These calculated values have been blurred a little, so none is exact

Q: What does approximate HSE06 give for one Sr atom in place of a host Hf atom directly beside Sc occupying one Hf site in ferroelectric orthorhombic HfO2?
A: The neutral-state association energy is 0.33 eV.

Task: estimate the approximate HSE06 result for the nearest-neighbour pair of Mg substituting for Si and C occupying one Si site in 4H-SiC.
Answer: equilibrium binding energy at the conduction band's bottom -0.01 eV